Room-temperature ML-estimated mean atomic volume of Sr0.8Ca0.2F2: 15.63 Å³